Approximate values from a learned model for known or invented materials (not calculations)

PbTe2 (space group Pa-3)
functional: ML-r2SCAN shifted to the HSE06 gap
predicted onset above band gap: 0.27 eV

GeScTe3 (space group P21/c)
functional: ML-HSE06
predicted least direct gap with spin-orbit coupling: 1.3 eV

LiSc4AlS8 (space group F-43m)
functional: ML-r2SCAN+rVV10
Debye temperature: 422 K

AsP2Rh5 (space group I4/mmm)
functional: ML-r2SCAN
lowest plasmon: 21 eV

LaPt2 (space group P63/mmc)
functional: ML-r2SCAN
absorption of a small sphere in water (700 to 1350 nm): 4.1 μm²/μm³

B12Hf8Sc16Zn3 (space group Pm)
functional: ML-r2SCAN
permittivity at 633 nm (ε2): 16

K2Nb6O18Si (space group P-3m1)
functional: ML-r2SCAN shifted to the HSE06 gap
refractive index at 589 nm: 2.2

Y(0001) (P63/mmc) covered by monoclinic HfTe3(001)
functional: ML-r2SCAN+rVV10
contact potential: 1.7 eV

Li2NaS6Sc3 (space group C2/m)
functional: ML-r2SCAN+rVV10
gap slope with pressure: -38 meV/GPa

Ge6H6B2O4F2 (space group P-1)
functional: ML-r2SCAN + SOC
r2SCAN gap with the coupling: 2.3 eV

As2CaO8Zn2 (space group P-1), 300 K
functional: ML-r2SCAN
lattice thermal conductivity (c): 1.9 W/(m K)

Ge4HfSn3 (space group I4/mmm)
functional: ML-r2SCAN
reflectance (650 nm): 68 %

Si64Zr21La15 glass
functional: ML-r2SCAN
remark: a learned potential made the glass
mean coordination: 10

GeNbNi2 (112) (space group P1)
functional: ML-r2SCAN
tensile surface stress averaged over directions: 2.8 N/m

78.8TeO2-18.8Nb2O5-2.4Al2O3 glass (mol%)
functional: ML-r2SCAN+rVV10
remark: a learned potential made the glass
mean bond length: 1.95 Å

Rb2Ga3HgF16 (space group P21/c)
functional: ML-r2SCAN shifted to the HSE06 gap
refractive index at 589 nm (along c): 1.7

GaMgNaTe3 (space group P32)
functional: ML-r2SCAN+rVV10
predicted least direct gap with spin-orbit coupling: 1.3 eV

CaMgAl8Te14 (space group P1)
functional: ML-r2SCAN
distance to the next conduction band: 0.1 eV

Ca7Co8Fe3Ge7Sr7 (space group R3m)
functional: ML-r2SCAN+rVV10
absorption of a small sphere in water (400 to 700 nm): 22 μm²/μm³

Ga3SiSnRh6C2 (space group P4/nmm)
functional: ML-r2SCAN
resistivity times mean free path: 20 ×10⁻¹⁶ Ω m²

Au2F11La2 (space group C2/m)
functional: ML-r2SCAN
Poisson ratio: 0.34

Cs2Ge2Nd2O13PbS2 (space group R-3m)
functional: ML-r2SCAN shifted to the HSE06 gap + SOC
refractive index at 589 nm (across c): 1.9

Bi38Ca4ClNi12 (space group P2)
functional: ML-r2SCAN+rVV10
elastic constant (C33): 89 GPa

Hg4Se6Si (space group Cc)
functional: ML-r2SCAN
r2SCAN gap without the coupling: 0.3 eV